Crystal	Symmetry	System	Method	Remark	Result
HfTaAl2	Fm-3m	-	ML-r2SCAN	-	estimated band gap 0.00 eV
NiPt6Ge	Fmmm	-	ML-r2SCAN	-	plasma frequency 4.02 eV
glassy As50Te31Se19	-	-	an ML model of a learned potential	-	density 4.91 g/cm³
Bi3Pt on amorphous HfO2	-	-	ML-r2SCAN	a learned potential made the glass; this method failed a lab check	effective work function 4.41 eV
RuFeVSi(001) slab	I-4m2	-	ML-r2SCAN	-	work function 4.38 eV
ordered GaSb0.875P0.125	F-43m	-	ML-HSE06	-	estimated band gap 0.57 eV
Ti3Ga4O12	P1	-	ML-r2SCAN	-	bulk modulus 195 GPa
kotoite (Mg3B2O6)	-	N-on-O substitution	ML-HSE06	further charges may be stable	transition level above valence band (0/-1) 2.87 eV
MgS/In0.25Ga0.75As0.0625P0.9375 on InP(001)	-	-	ML-HSE06+SOC	this method failed a lab check	electron barrier from the first layer into the second -0.68 eV
ordered Mg0.2Zn0.8Te	I-4	-	ML-r2SCAN+rVV10	-	mean electron effective mass 0.139 m_e
CuTi4N2	Cmcm	pair of Ti_Cu and Cu_Ti antisite defects, charge: 0	ML-r2SCAN	-	energy to exchange two nearby atoms 3.41 eV
WMgBa2O6	Fm-3m	Sm-on-Ba substitution	ML-r2SCAN with HSE06 band edges	further charges may be stable; 4f levels left out	transition level above valence band (+1/0) 3.71 eV
TaNi2(001) deposited on cubic CuI(100)	-	-	ML-r2SCAN+rVV10 with HSE06 band edges	this method failed a lab check	electron barrier 1.98 eV
TiZr2Si(100) slab	P42/n	-	ML-r2SCAN	-	adsorption energy of H by r2SCAN -1.22 eV
Ba3LaC2N4F5	Cm	F vacancy migration, ion charge: -1, path: the easiest	ML-r2SCAN on a learned potential's paths	-	migration barrier 0.64 eV
Tl2MgSiS4	I-42m	-	ML-r2SCAN	-	static dielectric constant 24.0
SbB2O4Cl	P32	-	ML-r2SCAN	-	electronic permittivity 3.73
Lu4RuGe8	P-3m1	-	ML-r2SCAN	-	plasma frequency 3.10 eV
Sc4O3	Pmc21	-	ML-HSE06	-	estimated band gap 0.00 eV
Os3Fe(10-12) slab	P63/mmc	-	ML-r2SCAN	-	surface energy 3.28 J/m2
MnCo3S4	P-43m	-	ML-r2SCAN+U and HSE06	-	electronic permittivity 6.32
TaC(100)/AlF3(0001) interface, lattice match 4	-	-	ML-r2SCAN+rVV10	this method failed a lab check	work of separation 0.81 J/m²
Pt	Fm-3m	dilute Cu solute	ML-r2SCAN	-	heat of solution from its element -0.45 eV
glassy 58.9Al2O3–19.6La2O3–21.4TiO2 (mol%)	-	-	ML-r2SCAN+rVV10	a learned potential made the glass	Young's modulus 117 GPa
Ni10Ta8ScHf2	I4/mmm	-	ML-r2SCAN, quasi-harmonic to first order	-	mean linear thermal expansion at 300 K by r2SCAN 8.1 10⁻⁶/K
Ti2Li10Si5Ge3O25	Cc	-	ML-r2SCAN+U	-	bulk modulus 94 GPa
glassy 54.8SiO2–43.7TiO2–1.5Y2O3 (mol%)	-	-	an ML model of a learned potential	-	density 2.92 g/cm³
interface of GaAs1−xSbx (x = 0.125) with InxGa1−xAs (x = 0.4375), coherently strained to (001)-oriented In0.125Ga0.875As	-	-	ML-HSE06+SOC	this method failed a lab check	electron barrier from the first layer into the second -0.27 eV
In4Ca5Te4S7	Imm2	-	ML-HSE06	-	electronic permittivity 5.93
TiNi on a CdSe(10-10) substrate	-	-	ML-r2SCAN with HSE06 band edges	this method failed a lab check	electron barrier -0.22 eV
Pm4Ge3O12	C2/c	-	ML-r2SCAN	4f levels left out	estimated band gap 4.47 eV
interface of Al0.9375Ga0.0625As0.5P0.5 with GaAs1−xPx (x = 0.6875), coherently strained to (001)-oriented GaP	-	-	ML-HSE06+SOC	this method failed a lab check	electron barrier from the first layer into the second 0.53 eV